Machine-learning estimates, not calculations

With ML-predicted HSE06, we obtain for interstitial Ni beside a Be interstitial in bixbyite Sc2O3 (remark: shallow levels aren't counted) a 0/-2 level, VBM-referenced of 5.48 eV. With estimated HSE06, we obtain for F substituting for As paired with a Co atom at an interstitial site in zinc-blende GaAs (remark: shallow levels aren't counted) a thermodynamic charge transition level (+1/-1) from the valence band of 0.9 eV. Calculations on the nearest-neighbour pair of one C atom in an interstitial position and F occupying one S site in sphalerite (ZnS) with ML-estimated HSE06 (remark: shallow levels aren't counted) yield a (0/-1) level measured from the valence band maximum of 1.95 eV. Calculations on a single N interstitial adjacent to substitutional S on the O site in α-quartz SiO2 with ML-estimated HSE06 (remark: shallow levels aren't counted) yield a transition level above valence band (+3/+2) of 0.1 eV. With estimated HSE06 hybrid DFT, we obtain for a defect pair of a substitutional vanadium impurity and a native Si interstitial in Si-I (remark: shallow levels aren't counted) a transition level above valence band (+2/+1) of 0.09 eV. With surrogate HSE06, we obtain for a complex of one Cl atom in an interstitial position and the Ga-on-N substitution at nearest-neighbour separation in wurtzite AlN (remark: shallow levels aren't counted) a ε(-2/-3) referenced to the valence band edge of 4.97 eV. With surrogate HSE06, we obtain for a complex of interstitial Co and a Zn atom at an interstitial site in wurtzite ZnO (remark: shallow levels aren't counted) a transition level for +4/+3 relative to the VBM of 0.61 eV. Calculations on a silicon substitutional on boron complexed with a vanadium interstitial in h-boron nitride (P63/mmc, #194) with surrogate HSE06 hybrid DFT (remark: shallow levels aren't counted) yield a transition level above valence band (+3/+2) of 1.21 eV. With ML-predicted HSE06, we obtain for a complex of an I_O substitution and an extra, interstitial fluorine atom in polar orthorhombic HfO2 (Pca21) (remark: shallow levels aren't counted) a ε(+3/+2) − E_V of 0.8 eV. With ML-predicted HSE06, we obtain for Sb on Zr's site next to interstitial Cl in monoclinic ZrO2 (remark: shallow levels aren't counted) a position of the +1/0 level above the VBM of 3.27 eV. Calculations on La on C's site next to interstitial C in 4H-SiC with surrogate HSE06 (remark: shallow levels aren't counted) yield a +3/+2 charge-state transition energy above the VBM of 0.67 eV. With estimated HSE06, we obtain for the 1NN complex of Zr occupying one Ce site with Ga substituting for Ce in ceria (CeO2) (remark: shallow levels aren't counted) a transition level above valence band (-1/-3) of 3.49 eV. With ML-estimated HSE06, we obtain for Cu on Al's site next to Mg on Al's site in alpha-Al2O3 (R-3c) (remark: shallow levels aren't counted) a transition level for -1/-2 relative to the VBM of 2 eV. With ML-predicted HSE06, we obtain for Cl on N's site next to Cl on O's site in orthorhombic Si2N2O (remark: shallow levels aren't counted) a ε(+3/+1) above the valence band maximum of 2.85 eV. With ML-HSE06, we obtain for I on N's site next to Y on Ga's site in wurtzite GaN (P63mc) (remark: shallow levels aren't counted) a +2/0 charge-state transition energy above the VBM of 2.92 eV. Calculations on the C_O-F_i pair in Hf0.5Zr0.5O2 in hafnia's polar orthorhombic form, with Hf and Zr in alternate (001) planes with estimated HSE06 (remark: shallow levels aren't counted) yield a transition level above valence band (0/-1) of 3.31 eV. Calculations on a complex of one N atom in place of a host O atom and the Cu_Ti substitutional defect at nearest-neighbour separation in anatase TiO2 with ML-predicted HSE06 (remark: shallow levels aren't counted) yield a transition level above valence band (+4/+2) of 1.79 eV. With ML-predicted HSE06, we obtain for the F_O-Fe_i complex in β-Ga2O3 (remark: shallow levels aren't counted) a +3/+2 charge-state transition energy above the VBM of 1.68 eV. Calculations on Sc on Sn's site next to a vacancy of O in rutile SnO2 (P42/mnm) with surrogate HSE06 (remark: shallow levels aren't counted) yield a +2/+1 thermodynamic level (from VBM) of 0.17 eV. Calculations on P on O's site next to interstitial Li in bixbyite In2O3 (Ia-3) with surrogate HSE06 (remark: shallow levels aren't counted) yield a transition level above valence band (+4/+2) of 1.36 eV.